The following values are all machine-learning estimates of the named functional's results, rather than calculations or measurements. Some random noise has been added.

The ML-HSE06 functional places the interstitial detachment energy (cost of moving the added interstitial far from the cluster, all species neutral) for a vacancy whose nearest neighbours include two N in diamond-cubic germanium (Fd-3m) after capturing an extra Pd atom between lattice sites at 2.9 eV.
The ML-HSE06 functional places the incremental binding energy (separate cluster and interstitial minus the combined complex, all neutral) for the complex formed when the W interstitial joins a vacancy whose nearest neighbours include one Bi in Ge (germanium) at about 2.71 eV.
Checked the ML-HSE06 trap binding energy (last interstitial only, all species neutral, positive if trapped) for a vacancy whose nearest neighbours include three Al in Ge (germanium) after capturing the O_i defect and got 4.8 eV.
Estimated interstitial binding energy (relative to the existing neutral cluster and a distant neutral interstitial, positive if bound) for one O atom in an interstitial position attached to a vacant site bordered by two Mg in substitutional positions in Si (ML-HSE06): 2.3 eV.
System: substitutional antimony next to interstitial ruthenium in α-germanium; functional: ML-HSE06; pairing energy for neutral defects (energy released on pairing): 0.7 eV.
The entry for diamond cubic Si containing an interstitial Cl atom attached to the dopant-decorated vacancy Ga3V records the ML-HSE06 interstitial detachment energy (cost of moving the added interstitial far from the cluster, all species neutral) as about 5.3 eV.
For an interstitial Ti atom added to a vacancy decorated with one Ga on adjacent substitutional sites in diamond cubic Si (Fd-3m), ML-HSE06 gives the interstitial trapping energy (energy before capture minus energy after, neutral charge states throughout) as 3.03 eV.
With exchange and correlation described by ML-HSE06, the E_bind (positive means attraction) for neutral pair from neutral constituents for the (Pd_Ge–H_i) defect complex in Ge is 1.61 eV.
Based on ML-HSE06, the E$_{bind}$ for neutral defects (positive means attraction) for a substitutional Y dopant adjacent to interstitial Cu (Y$_{\mathrm{Si}}$–Cu$_{\mathrm{i}}$) in Si is estimated at about 2.32 eV.
With ML-HSE06, the binding energy for neutral pair from neutral constituents (positive if bound) for Si on Ge's site next to interstitial C in diamond-cubic Ge (Fd-3m) is 0.8 eV.
ML-HSE06 predicts the association energy (neutral pair from neutral constituents, positive if bound) for Hf on Si's site next to W on Si's site in diamond cubic Si (Fd-3m) to be about 2.0 eV.
Applied to diamond-cubic Ge (Fd3̄m) containing the Ru interstitial attached to the ZnV cluster, ML-HSE06 gives the attachment energy (one extra neutral interstitial joining a neutral cluster, positive if bound) as 3.2 eV.
When a defect pair of substitutional niobium and the niobium interstitial (Nb_Si–Nb_i) in diamond cubic Si is treated with ML-HSE06, the binding energy of the complex (isolated defects minus complex) for neutral pair from neutral constituents is 1.9 eV.
We consider a manganese–bromine defect pair (Mn_i–Br_Si) in silicon (Si), for which the ML-HSE06 binding energy (positive if they attract) (between neutral defects) is about 1.71 eV.
